Machine-learning estimates, not calculations

{"compound": "monoclinic ZrO2", "system": "extra C atom between lattice sites and Cl substituting for O on neighbouring sites", "method": "ML-estimated HSE06", "binding energy, neutral complex from neutral partners [eV]": 1.76}
{"compound": "HfZrO4", "space_group": "Pc", "system": "Fe_Zr-N_O pair, an ordered alloy", "method": "surrogate HSE06", "energy released by the reaction Fe_Zr(+1) + N_O(+5) → Fe_Zr–N_O(+6) [eV]": 1.16}
{"compound": "ZB GaAs", "system": "Al on Ga's site next to Si on Ga's site", "method": "ML-estimated HSE06", "pair binding energy (Al_Ga(0) + Si_Ga(+1) → Al_Ga–Si_Ga(+1)) [eV]": -0.02}
{"compound": "zinc-blende BAs", "system": "Zr-on-B substitution as a nearest neighbour of an interstitial K atom", "method": "estimated HSE06", "complex binding energy, Zr_B(+1) + K_i(+1) + 2 e⁻ → Zr_B–K_i(0) [eV]": 0.13}
{"compound": "bixbyite Y2O3", "system": "Zn_Y substitutional defect and the Na-on-Y substitution on neighbouring sites", "method": "ML-predicted HSE06", "binding energy (positive if they attract) (Na_Y(-1) + Zn_Y(0) → Na_Y–Zn_Y(-1)) [eV]": 1.06}
{"compound": "4H-SiC", "system": "substitutional Si on the C sublattice beside Sc at a C site", "method": "estimated HSE06", "binding energy for all-neutral constituents [eV]": 0.4}
{"compound": "zinc-blende GaP", "system": "Se occupying one P site immediately neighbouring an interstitial Co atom", "method": "estimated HSE06", "neutral binding energy [eV]": 0.56}
{"compound": "α-quartz SiO2", "system": "Ge substituting for Si as a nearest neighbour of the P-on-Si substitution", "method": "estimated HSE06", "binding energy (Fermi level at the valence band's top) [eV]": 0.09}
{"compound": "α-Al2O3", "system": "1NN complex of Hf on the Al sublattice with Ta occupying one Al site", "method": "estimated HSE06", "complex binding energy with E_F at the valence band's top [eV]": -0.76}
{"compound": "bixbyite In2O3", "system": "complex of substitutional Ti on the In site and a single Be interstitial at nearest-neighbour separation", "method": "ML-HSE06", "complex binding energy with E_F at the host's own trapped hole's level [eV]": -0.51}
{"compound": "wurtzite ZnO", "system": "C_O-S_O complex", "method": "ML-predicted HSE06", "binding energy for all-neutral constituents [eV]": 0.44}
{"compound": "crystalline InGaZnO4, with Ga and Zn ordered in rows", "system": "S on O's site next to interstitial Li", "method": "surrogate HSE06", "binding energy (positive if they attract) (S_O(+2) + Li_i(+1) → S_O–Li_i(+3)) [eV]": -0.4}